Estimated by a model fitted to DFT

Formula	Symmetry	Case	Functional	Result
alpha-quartz SiO2	P3221	Ge at a site normally held by Si in the first coordination shell of Re occupying one Si site	estimated HSE06	reaction energy gain for Ge_Si(0) + Re_Si(+2) → Ge_Si–Re_Si(+2) -0.01 eV
elemental silicon-I	-	defect pair of C at an interstitial site and vanadium at an interstitial site	ML-predicted HSE06	complex binding energy for (C_{i}-vanadium_{i})⁰ from C_{i}⁰ + vanadium_{i}⁰ (energy cost of separating the pair) 2.29 eV
monoclinic HfO2	-	Be_i-Mn_i complex	estimated HSE06	binding energy (positive if they attract) (Be_i(+2) + Mn_i(+2) → Be_i–Mn_i(+4)) -0.7 eV
monoclinic ZrO2	-	F_i defect paired with a single Be atom replacing Zr at nearest-neighbour distance	ML-predicted HSE06	binding energy (attraction positive) for Be_Zr(-2) + F_i(-1) → Be_Zr–F_i(-3) 0.07 eV
4H-SiC	-	nearest-neighbor pair of Si in place of one C atom and Ga substituting for C	ML-predicted HSE06	binding energy (positive if they attract) (Ga_C(-1) + Si_C(0) → Ga_C–Si_C(-1)) -0.15 eV
bixbyite In2O3	-	nearest-neighbor pair of a La atom occupying an In site and Cl substituting for O	surrogate HSE06	pair binding energy for a Fermi level at mid-gap -0.02 eV
zircon (ZrSiO4)	-	phosphorus substituting for silicon beside germanium on the zirconium site	ML-HSE06	pair binding energy at total charge -3 0.18 eV
wurtzite GaN	-	Hf on Ga's site next to interstitial Ni	ML-predicted HSE06	binding energy (positive if they attract) (between neutral defects) 0.15 eV